Estimates, from a fitted model

# ML-estimated atomic volume Ω [Å³]; ML-estimated formation enthalpy [eV/atom]
Cu5H8C2I4N2In4 = 18.27 -0.17
Ag3KPr2Te5 = 30.7 -1.02
LiP(MoO3)2 = 11.31 -2.19
NaAsC2N2Cl2F6 = 16.74 -1.30
ZnInAg4P3 = 18.99 -0.12
NaSr3Tc3As3O17 = 14.43 -2.07
BaCa3SnGe4O10 = 16.21 -2.36
Sr0.51La0.49FeO2.988 [Pm-3m] = 11.83 -2.55